# Predictions of a model fitted to DFT for known or invented materials (not calculations)

## orthorhombic Ge$_{2}$InSbS$_{5}$ (Cmc2$_{1}$, orthorhombic)
ML-HSE06 results
optical anisotropy Δn: 0.481

## tetragonal TaRhNiO$_{6}$ (P4$_{2}$nm, tetragonal)
ML-r2SCAN+U and HSE06 results
optical anisotropy Δn: 0.111

## rhombohedral UMgCa$_{2}$O$_{6}$ (R3, rhombohedral)
ML-HSE06, of the electrons alone, at long wavelengths results
optical anisotropy Δn: 0.029

## orthorhombic Ca$_{2}$CO$_{3}$Cl$_{2}$ (Cmmm, orthorhombic)
ML-HSE06 results
optical anisotropy Δn: 0.060

## monoclinic Ac$_{3}$AsO$_{3}$ (C2/m, monoclinic)
ML-r²SCAN results
optical anisotropy Δn: 0.396

## triclinic BeLiBO$_{3}$ (P$\bar{1}$, triclinic)
ML-r²SCAN results
optical anisotropy Δn: 0.098

## rhombohedral PdAu$_{2}$C$_{6}$ (R$\bar{3}$m, rhombohedral)
ML-HSE06, of the electrons alone, at long wavelengths results
optical anisotropy Δn: 0.219

## monoclinic CuGdRbO$_{3}$ (C2/m, monoclinic)
ML-HSE06, on the structure from r2SCAN+U, of the electrons alone, at long wavelengths results
optical anisotropy Δn: 0.407

## tetragonal VZrO$_{4}$ (I4$_{1}$/a, tetragonal)
ML-HSE06 results
optical anisotropy Δn: 0.079

## orthorhombic BeBa$_{3}$S$_{4}$ (Imma, orthorhombic)
ML-r²SCAN results
optical anisotropy Δn: 0.040

## SrScAlTiO6 (R3)
ML-r²SCAN results
optical anisotropy Δn: 0.062

## Cs2WBr6 (Fm-3m)
ML-r2SCAN+U+rVV10 and HSE06 results
optical anisotropy Δn: 0.004

## tetragonal MgZnPbO2F (No. 129)
ML-HSE06 results
optical anisotropy Δn: 0.169

## Na2SnMnI3At3 (R3)
ML-r2SCAN, of the electrons alone, at long wavelengths results
optical anisotropy Δn: 0.045

## tetragonal In$_{2}$AlScO$_{6}$ (I$\bar{4}$c2, tetragonal)
ML-HSE06 results
optical anisotropy Δn: 0.028

## monoclinic RaSiP$_{2}$O$_{8}$ (C2/m, monoclinic)
ML-HSE06 results
optical anisotropy Δn: 0.023

## triclinic Cr$_{2}$InMnO$_{6}$ (P1, triclinic)
ML-HSE06, on the structure from r2SCAN, of the electrons alone, at long wavelengths results
optical anisotropy Δn: 0.138

## orthorhombic Os$_{2}$BaXe$_{5}$F$_{22}$ (Fmmm, orthorhombic)
ML-r2SCAN and HSE06 results
optical anisotropy Δn: 0.115

## monoclinic BaGeV$_{2}$O$_{8}$ (C2/c, monoclinic)
ML-HSE06 results
optical anisotropy Δn: 0.071

## tetragonal SrFrAs (P4/nmm, tetragonal)
ML-r2SCAN, of the electrons alone, at long wavelengths results
optical anisotropy Δn: 0.070

## monoclinic niobium trisulfide (NbS$_{3}$) (P2$_{1}$/m, monoclinic)
ML-r2SCAN and r2SCAN+rVV10 results
optical anisotropy Δn: 0.966

## monoclinic zinc orthotitanate (Zn$_{2}$TiO$_{4}$) (C2, monoclinic)
ML-HSE06, of the electrons alone, at long wavelengths results
optical anisotropy Δn: 0.061

## monoclinic FeNb$_{2}$ZrMg$_{2}$O$_{10}$ (P2$_{1}$, monoclinic)
ML-HSE06 results
optical anisotropy Δn: 0.098

## Ag2BiInS4 (Pmn21)
ML-r²SCAN results
optical anisotropy Δn: 0.253

## triclinic ZrSc$_{2}$O$_{5}$ (P$\bar{1}$, triclinic)
ML-HSE06 results
optical anisotropy Δn: 0.049

## Rb2TeO3 (Imm2)
ML-r²SCAN results
optical anisotropy Δn: 0.111

## Ca2PaP3 (C2/m)
ML-HSE06 results
optical anisotropy Δn: 0.263

## Al2TiCl8 (P21/c)
ML-HSE06 results
optical anisotropy Δn: 0.052

## rhombohedral DyZn$_{2}$SbO$_{6}$ (R3, rhombohedral)
ML-r²SCAN results
optical anisotropy Δn: 0.032

## cubic HgNaF$_{3}$ (Pm$\bar{3}$m, cubic)
ML-r²SCAN results
optical anisotropy Δn: 0.004

## orthorhombic BeFeO$_{5}$P (Pnma, orthorhombic)
ML-HSE06 results
optical anisotropy Δn: 0.088

## monoclinic Cu$_{2}$PS$_{3}$ (Cc, monoclinic)
ML-HSE06 results
optical anisotropy Δn: 0.174